These calculated values have been blurred a little, so none is exact

According to approximate HSE06, B on the Si site in 4H-SiC (remark: at or just beyond a band edge in HSE06) has a +1/0 level relative to the VBM of -0.01 eV.

According to approximate HSE06, interstitial O in Hf0.5Zr0.5O2 in hafnia's polar orthorhombic form, with Hf and Zr in alternate (001) planes (remark: the host may rearrange around O_i(+2)) has a thermodynamic charge transition level (+2/0) from the valence band of 0.47 eV.

According to approximate HSE06, a F atom occupying a N site beside a F atom occupying a N site in wurtzite GaN (P63mc) has a binding energy (positive if they attract) (Fermi level at mid-gap) of -1.09 eV.

According to approximate HSE06, Be occupying one Al site in the first coordination shell of Li at a site normally held by Al in wurtzite AlN (P63mc) has a complex binding energy with E_F at the conduction band's bottom of -1.12 eV.

At the approximate HSE06 level, Y at a Hf site in polar orthorhombic HfO2 (remark: the host may rearrange around Y_Hf(+1)) shows a transition level above valence band (+1/0) of 0.5 eV.

According to approximate HSE06, the Ni interstitial immediately neighbouring one B atom in place of a host Si atom in c-Si has a binding energy at E_F = the conduction band's bottom of 0.41 eV.

At the approximate HSE06 level, Mg on In's site next to Zn on In's site in bixbyite In2O3 (remark: the host may rearrange around Mg_In–Zn_In(+1); the host may rearrange around Mg_In(+1); the host may rearrange around Zn_In(+1)) shows a Fermi-level-dependent binding energy at the host's own trapped hole's level of 1.33 eV.

According to approximate r2SCAN, vacancy-mediated indium diffusion in ZrO2 (P21/c) (monoclinic, on Zr's site, paired with a vacancy of Zr, charge -5) (remark: The guest and the vacancy have formal charges of one sign, so they may repel, and be kept together only by the definition) has a kinetic barrier to long-range diffusion (along [0 0 1]) of 1.81 eV.

According to approximate HSE06, a V_O vacancy next to a H_i interstitial in hexagonal La2O3 (remark: the atom fills the vacancy) has a location of ε(+1/-2) above the valence band edge of 4.65 eV.

At the approximate HSE06 level, P occupying one C site paired with the Al_C substitutional defect at nearest-neighbour distance in diamond shows a binding energy with the Fermi level at mid-gap of -0.13 eV.

According to approximate r2SCAN, the -1 state of mobile interstitial Br in BN (F-43m) (zinc-blende) has a migration barrier (in all three dimensions) of 3.96 eV.

According to approximate r2SCAN, Co in interstitial configuration in charge state +3 in α-Al2O3 (remark: At the highest saddle the closed shell isn't the lowest electronic state; If the spin changes on the way, to 4 unpaired electrons, the barrier in r2SCAN in the smaller cell could be as low as 4.15 eV; If the spin changes on the way, to 2 unpaired electrons, the barrier in r2SCAN could be as low as 3.87 eV; If the spin changes on the way, to 2 unpaired electrons, the barrier in HSE06 could be as low as 3.60 eV) has a migration barrier (along [0 0 1]) of 4.27 eV.